Estimates from a network trained on simulations for known or invented materials.

We ran ML-r2SCAN meta-GGA on monoclinic ThPt₃B in P2/m, no. 10 and found that its plasma energy ħω_p is 3.75 eV.
When the (112̄3) surface of trigonal K₃U₂NpO₉ in P3̄m1, no. 164 is calculated with ML-r2SCAN meta-GGA, the γ_surf is 0.84 J/m^2.
We ran ML-r2SCAN meta-GGA on a crystalline ZrW gate electrode on amorphous alumina (remark: a learned potential made the glass; this method failed a lab check) and found that its effective work function (EWF) is 3.77 eV.
When Mg incorporated on the Cu sublattice in tetragonal BaCu₂O₂ in I4₁/amd, no. 141 is calculated with ML-r2SCAN with HSE06 band edges (remark: further charges may be stable), the ε(+1/0) − E_v is 2.39 eV.